Crystal; Space group; Theory; CBM effective mass [m_e]
orthorhombic AlMgSbTe; Pmn2₁, orthorhombic; ML-r2SCAN+rVV10; 0.39